Estimated by a model fitted to DFT

compound  theory  work of separation per unit area [J/m^2]
orthorhombic Nb2C (100)/cubic TaN (100) stack  ML-r2SCAN+rVV10  3.6
monoclinic CoGe (100)/cubic TiIr3 (100) stack  ML-r2SCAN+rVV10  4.17